Machine-learning estimates for known or invented materials (not simulated directly)

Calculations on Cs4LuInP3Pt (C2) (at 300 K) with ML-r2SCAN yield a lattice contribution to thermal conductivity in the isotopically pure limit of 0.41 W m⁻¹ K⁻¹.